{"compound": "rhombohedral AsBa2PPt6", "space_group": "R-3m", "method": "ML-DFT-r2SCAN", "bulk modulus K [GPa]": 124}
{"compound": "a-Ta-Ba-O-N (cation ratio Ta:Ba = 65:35, N/(N+O) = 0.35)", "method": "ML-r²SCAN+rVV10", "remark": "a learned potential made the glass", "elastic modulus (E) [GPa]": 73}